Machine-learning estimates, not calculations

[surrogate HSE06] bulk hexagonal BN, single Li interstitial and Ga occupying one B site side by side: binding energy (positive if they attract) (Ga_B(0) + Li_i(+1) → Ga_B–Li_i(+1)) = 0.51 eV
[estimated HSE06] alpha-Al2O3 (R-3c), N_O-Fe_i complex: complex binding energy for total charge -1 = 0.28 eV
[ML-predicted HSE06] InGaZnO4 (P2/m), nearest-neighbor pair of a V_Zn vacancy and Zn in place of one Ga atom, an ordered alloy: charge-neutral pair binding energy = 1.27 eV
[surrogate HSE06] rutile GeO2 (P42/mnm), vacant O site beside substitutional Be on the Ge sublattice: binding energy (Fermi level at the valence band's top) = 1.2 eV
[ML-estimated HSE06] bixbyite In2O3, Sb on the In sublattice and a single H interstitial side by side: complex binding energy with E_F at mid-gap = -0.65 eV
[ML-predicted HSE06] Cu2O (Pn-3m), Ge_Cu-N_O pair: equilibrium binding energy at mid-gap = 1.12 eV
[ML-estimated HSE06] tungstenite (WS2) (P63/mmc), beryllium in place of one tungsten atom next to a missing sulfur atom: stabilization energy of the pair in Be_W(0) + v_S(0) → Be_W–v_S(0) = 1.5 eV
[ML-estimated HSE06] diamond-cubic Ge (Fd-3m), Si on Ge's site next to interstitial Cu: charge-neutral pair binding energy = 0.04 eV